Estimates, from a fitted model

For each compound: ML-estimated refraction index; ML-estimated compression modulus [GPa]; ML-estimated Debye temperature [K]; ML-estimated formation enthalpy [eV/atom]; ML-estimated atomic volume Ω [Å^3]
Eu2CF2 = 2.33 61 274 -2.5 17.42
CsNaAl2As2O9 (Pnma) = 1.59 44.6 371 -2.4 15.43
NaSn2BO6 = 1.82 131 484 -2.2 11.61
Cs2RbCrF6 (R-3m) = 1.48 33.6 236 -3.1 19.33
SrHAsO4 = 1.66 63 376 -2.1 13.11
CuGa0.9In0.1Se2 = 2.95 65 258 -0.57 22.1
K0.28Cs0.72Cl = 1.59 17.8 171 -2.3 35.2
Al1.97Ga0.03O3 (C2/m) = 1.74 220 926 -3.4 9.10
SrLi2Cl2O9 = 1.54 39.0 358 -1.1 12.48
GdB2O4F = 1.68 128 518 -3.3 10.39
Sr2YTlZn2O7 (P4/mmm) = 2.03 112 363 -2.4 14.04
La5Lu3S12 = 2.67 77 280 -2.4 23.7
KSc2Br7 = 1.83 13.9 149 -2.0 32.3
K1.88Rb0.12CdH4S2O10 = 1.54 29.2 316 -1.6 12.18
CI2 = 2.46 12.0 119 0.46 32.4
EuSb2O4 = 2.08 37.8 230 -2.1 17.85
Sr5PdI3F9 = 1.71 43.7 237 -3.3 20.7
K2CuTiF6 (Fm-3m) = 1.69 51 337 -3.0 14.39
BiVSe4 = 3.95 39.7 164 -0.49 24.2
CsAgSe (P4/nmm) = 2.36 23.1 149 -0.8 31.4
Li2PtCl6 = 1.93 22.8 210 -1.3 20.7
Cs2Zn2Cr3O12 = 1.86 26.3 251 -1.9 17.45
ZrTa2O7 (C2/m) = 2.23 170 450 -3.2 12.62
K2TeSe2O10 = 1.65 27.7 266 -1.2 15.79
GdAsS2I2 = 2.60 21.8 160 -1.0 30.6
Ca2Ni(BO3)2 = 1.76 119 573 -2.8 10.56
ScF2.4H0.6 = 1.53 70 484 -3.6 13.44
Al2SiO3.7F2.3H0.09 = 1.58 152 805 -3.5 9.66
RbFe(SO4)2 = 1.69 34.4 365 -1.8 14.19
BaMg(GeO3)2 = 1.76 84 409 -2.6 13.81
Br0.98N0.02F5 = 1.56 10.5 182 -0.9 15.42
H8WN2O4 = 1.66 19.4 297 -0.9 9.22